# Values estimated by a neural network (not first-principles results)

single-layer molybdenum disulfide contacted by platinum (111) | ML-r2SCAN+rVV10 with HSE06 band edges (remark: this method failed a lab check) | Schottky barrier to the conduction band: 0.88 eV
orthorhombic Ga8Ir3Ni12P (Pnma) | ML-r²SCAN | enthalpy of formation: -0.36 eV atom⁻¹
cubic B6Be4O12Se (I-43m) | ML-HSE | estimated VBM–CBM gap: 8.38 eV
InAlP2 (001) covered by ScCo | ML-r2SCAN with HSE06 band edges (remark: this method failed a lab check) | Schottky barrier to the conduction band: 0.81 eV
YTaNb2O6 (C2221), (100) surface, from the bulk band edges | ML-HSE | ionization energy: 3.33 eV
tetragonal Al3PdPt4(0 0 1) (I4/mmm) | ML-r²SCAN | E_vac − EF: 4.48 eV
orthorhombic ordered Hf0.5Ti0.5Si2 (Amm2), Hf–Ti antisite pair, charge: 0 | ML-r²SCAN | formation energy of a close antisite pair: 0.12 eV
triclinic CrFeNiRu(0 1 0) (P1) | ML-r²SCAN | E_vac − EF: 4.49 eV
orthorhombic CCoN5Sr2 (Pnnm) | ML-r²SCAN | hole effective mass: 2.78 m_e
face-centered cubic elemental rhodium, isolated Fe solute atom | ML-r²SCAN | solution energy referenced to the solute's elemental chemical potential: -0.39 eV
amorphous Hf87Co13 oxide | ML-r²SCAN (remark: a learned potential made the glass) | static dielectric constant: 19.1
tetragonal Cu12Mn19O45RhZr (P4/nmm) | ML-r2SCAN+U | estimated VBM–CBM gap: 0.00 eV